Neural-network predictions for materials that may not exist (not calculations)

With ML-r2SCAN meta-GGA, we obtain for an isolated Sc impurity in Pd (P4132, #213) a solution energy relative to the elemental solute of -3.67 eV.